Machine-learning estimates, not calculations

monoclinic HfO$_{2}$ (space group P2$_{1}$/c), nearest-neighbor $\mathrm{Al_{Hf}}$–$\mathrm{K_{i}}$ pair by ML-DFT-HSE06 -> pair binding energy (Fermi level at the host's own trapped hole's level, > 0 is attractive) 0.47 eV
α-quartz SiO2 (space group P3221), Ge on Si's site next to P on O's site by ML-DFT-HSE06 (remark: shallow levels aren't counted) -> trap level E$_{t}$ − E$_{v}$ (−1/0) 3.9 eV
ordered Hf$_{0.5}$Zr$_{0.5}$O$_{2}$ (space group Pc), nearest-neighbor $\mathrm{As_{O}}$–$\mathrm{Ti_{Hf}}$ pair, ordered alloy by surrogate DFT-HSE06 -> pair binding energy (Fermi energy at mid-gap, > 0 is attractive) 0.72 eV
anatase TiO$_{2}$ (space group I4$_{1}$/amd), migration of the Mn interstitial, neutral by estimated DFT-r2SCAN -> migration barrier 0.99 eV
4H-SiC (space group P6$_{3}$mc), nearest-neighbor $\mathrm{Be_{C}}$–$\mathrm{N_{i}}$ pair by ML-estimated DFT-HSE06 -> pair binding energy (($\mathrm{Be_{C}}$-$\mathrm{N_{i}}$)$^{-2}$ formed from $\mathrm{Be_{C}}^{-2}$ + $\mathrm{N_{i}}^{0}$, > 0 is attractive) 0.63 eV
hafnon (HfSiO$_{4}$), nearest-neighbor $\mathrm{Ti_{Hf}}$–$\mathrm{Cl_{i}}$ pair by ML-DFT-HSE06 (remark: shallow levels aren't counted) -> trap level E$_{t}$ − E$_{v}$ (−3/−2) 6.56 eV
cubic BAs (space group F$\bar{4}$3m), nearest-neighbor $\mathrm{Be_{B}}$–$\mathrm{Fe_{i}}$ pair by ML-DFT-HSE06 -> pair binding energy (($\mathrm{Be_{B}}$-$\mathrm{Fe_{i}}$)$^{-1}$ formed from $\mathrm{Be_{B}}^{-1}$ + $\mathrm{Fe_{i}}^{0}$, > 0 is attractive) 0.29 eV
wurtzite GaN (space group P6$_{3}$mc), migration of the Ru interstitial, neutral by ML-DFT-r2SCAN -> migration barrier 1.62 eV
rhombohedral LaAlO3 (space group R-3c), F on O's site next to Nb on La's site by estimated DFT-HSE06 -> pair binding energy (Fermi energy at the conduction band edge, > 0 is attractive) 0.34 eV
monoclinic ZrO$_{2}$, nearest-neighbor $\mathrm{Ag_{Zr}}$–$\mathrm{Mg_{Zr}}$ pair by surrogate DFT-HSE06 -> pair binding energy (($\mathrm{Ag_{Zr}}$-$\mathrm{Mg_{Zr}}$)$^{-4}$ formed from $\mathrm{Ag_{Zr}}^{-2}$ + $\mathrm{Mg_{Zr}}^{-2}$, > 0 is attractive) -0.25 eV
wurtzite AlN (space group P6$_{3}$mc), nearest-neighbor $\mathrm{Br_{N}}$–$\mathrm{Sc_{Al}}$ pair by surrogate DFT-HSE06 -> pair binding energy (neutral pair from neutral constituents, > 0 is attractive) 0.44 eV
bixbyite In2O3 (space group Ia-3), Na on In's site next to a vacancy of In by ML-estimated DFT-HSE06 (remark: shallow levels aren't counted) -> trap level E$_{t}$ − E$_{v}$ (−2/−1) 1.72 eV
bixbyite Sc$_{2}$O$_{3}$ (space group Ia$\bar{3}$), migration of the Ag interstitial, neutral by surrogate DFT-HSE06 -> migration barrier 1.17 eV
α-quartz GeO$_{2}$ (space group P3$_{1}$21), migration of the Mn interstitial, +3 charge state by ML-DFT-HSE06 -> migration barrier 0.35 eV
diamond-cubic Ge (space group Fd$\bar{3}$m), migration of the P interstitial, neutral by surrogate DFT-r2SCAN -> migration barrier 0.43 eV
ZB GaAs, nearest-neighbor $\mathrm{Be_{Ga}}$–$\mathrm{Cr_{i}}$ pair by estimated DFT-HSE06 (remark: shallow levels aren't counted) -> trap level E$_{t}$ − E$_{v}$ (0/+1) 0.47 eV